Learned estimates of DFT results for real and hypothetical materials (not simulated directly).

ML-r2SCAN+rVV10 run on Ba3SrHf3Zn2Sb5 [Pm] finished: R at λ = 450 nm = 39 %
ML-r2SCAN run on LaGe2 [P6_422] finished: R at λ = 450 nm = 51 %
ML-r2SCAN run on TaPtLaZn [F-43m] finished: R at λ = 450 nm = 48 %
ML-r2SCAN run on Y8Al3GaPd7 [I4/mmm] finished: R at λ = 450 nm = 43 %